Surrogate-model predictions

| Formula | Symmetry | System | Functional | Result |
|---|---|---|---|---|
| anatase TiO2 | I41/amd, #141 | interstitial Sb diffusion, +3 charge state | surrogate r²SCAN | migration barrier 1.49 eV |
| 4H-SiC | P63mc | Se on Si's site next to Ta on C's site | ML-HSE06 | binding energy of the complex (Se_{Si}^{×} + Ta_{C}^{×} → (Se_{Si}–Ta_{C})^{×}, positive if bound) 1.66 eV |